Estimates from a network trained on simulations for real and hypothetical materials:

Q: What does ML-r2SCAN give for the (331) face of beryllium telluride (BeTe) (space group Fd$\bar{3}$m)?
A: The ionization energy is 5.48 eV.

Q: What does ML-r2SCAN give for Na$_5$AtO$_6$ (space group C2/m)?
A: The hole mass is 9.5 m_e.

Q: What does ML-r2SCAN+rVV10 with HSE06 band edges give for oxygen replacing sulfur (OS) in BaMgZnS$_3$ (space group Pmn2$_1$) (in the growth that favours it most) (remark: further charges may be stable)?
A: The formation energy with Fermi level in mid gap is 1.14 eV.

Q: What does ML-r2SCAN give for Ba$_8$Y$_4$BiSb$_3$O$_{24}$ (space group P422)?
A: The hole mass is 3.20 m_e.